Surrogate-model predictions

[ML-predicted HSE06] monoclinic HfO2, nearest-neighbor pair of silicon replacing an oxygen atom and a lutetium atom occupying a hafnium site (remark: shallow levels aren't counted): energy of the -1/-2 transition above the valence band top = 3.66 eV